orthorhombic Mg$_3$Rh$_2$Ga$_9$ in No. 71 by ML-DFT-r2SCAN -> shear elastic modulus 41.5 GPa